Estimated by a model fitted to DFT

zirconium monosulfide (001)/thorium oxysulfide (001) interface by ML-predicted r²SCAN+rVV10 (remark: this method failed a lab check: work of separation) → work of separation W_sep 0.5 J/m2
barium sulfide (100)/potassium selenide (111) interface by ML-predicted r²SCAN+rVV10 → work of separation W_sep 0.4 J/m2
Fm-3m PbF2(110) on I-42d CdSnP2(101) by ML-predicted r²SCAN+rVV10 → work of separation W_sep 0.6 J/m2
pentavanadium trisilicide (101)/TbHg(111) interface by ML-predicted r²SCAN+rVV10 → work of separation W_sep 3.2 J/m2